Surrogate-model predictions

Formula & Space group & System & Theory & Result \\
\hline
monoclinic ZrO2 & - & nearest-neighbor pair of a Si_O substitution and barium substituting for zirconium & ML-HSE06 & energy gain upon Ba_Zr(-2) + Si_O(-1) → Ba_Zr–Si_O(-3) 0.15 eV \\
ZrSiO4 & I41/amd & interstitial N atom in the -1 charge state, zircon-type & ML-r2SCAN & energy barrier for diffusion (excluding formation) 1.29 eV \\